Properties predicted by machine learning for real and hypothetical materials

With ML-r2SCAN meta-GGA, we obtain for YHf$_{4}$Zn$_{5}$ (P4/mmm, tetragonal) an elastic stiffness C12 of 91 GPa.